Estimates for ideal, clean interfaces

the trigonal HfTe2(0001)/tetragonal YPO4(100) interface was studied in ML-r2SCAN+rVV10 (remark: this method failed a lab check: work of separation), where its ideal work of separation equals 0.3 J/m^2.
Within ML-r2SCAN+rVV10, the cubic HfW2(111)/cubic Si(100) interface (remark: this method failed a lab check: work of separation) is found to have an ideal work of separation of 4.3 J/m^2.
TiAl(101) deposited on Pd2Si(11−21) (Fe2P type) was studied in ML-r2SCAN+rVV10 (remark: this method has passed no lab check, and failed one on pairs that react), where its ideal work of separation equals 3.5 J/m^2.
the hexagonal AuSn(0001)/rhombohedral InF3(0001) interface was studied in ML-r2SCAN+rVV10 (remark: this method failed a lab check: work of separation), where its ideal work of separation equals 0.6 J/m^2.
Within ML-r2SCAN+rVV10, the cubic Ag(100)/cubic PbSe(100) interface (remark: this method failed a lab check: work of separation) is found to have an ideal work of separation of 1 J/m^2.
the rhombohedral Ba3P2O8(0001)/orthorhombic BiGaO3(010) interface was studied in ML-r2SCAN+rVV10, where its ideal work of separation equals 0.6 J/m^2.
the orthorhombic Cu2SnTe3(010)/cubic TmNiSb(110) interface was studied in ML-r2SCAN+rVV10 (remark: this method failed a lab check: work of separation), where its ideal work of separation equals 1.6 J/m^2.
Within ML-r2SCAN+rVV10, the orthorhombic ZrPtGe(001)/hexagonal NiAs(10-11) interface is found to have an ideal work of separation of 2.7 J/m^2.
Within ML-r2SCAN+rVV10, the cubic ZrRu(100)/SnSe(100) [Pnma] interface (remark: this method failed a lab check: work of separation) is found to have an ideal work of separation of 2.6 J/m^2.
the monoclinic TaSe3(10-2)/hexagonal NdGa2(0001) interface was studied in ML-r2SCAN+rVV10, where its ideal work of separation equals 2 J/m^2.
Within ML-r2SCAN+rVV10, I4/mcm Zr2Si(101) on P4/mmm NbRu(110) is found to have an ideal work of separation of 4.5 J/m^2.
Within ML-r2SCAN+rVV10, the tetragonal MnPt(001)/cubic MgSe2(100) interface (remark: this method failed a lab check: work of separation) is found to have an ideal work of separation of 2.1 J/m^2.
Within ML-r2SCAN+rVV10, the hexagonal ZrNi3(0001)/cubic FeRh(100) interface is found to have an ideal work of separation of 4.1 J/m^2.
Within ML-r2SCAN+rVV10, Cu3Au(111) deposited on NiSi2(111) (fluorite type) (remark: this method has passed no lab check, and failed one on pairs that react) is found to have an ideal work of separation of 2.6 J/m^2.
Within ML-r2SCAN+rVV10, the tetragonal FeF2(110)/rhombohedral CuCrO2(1-102) interface is found to have an ideal work of separation of 1.1 J/m^2.
the cubic ZrB12(111)/monoclinic NbSb2(001) interface was studied in ML-r2SCAN+rVV10, where its ideal work of separation equals 4.1 J/m^2.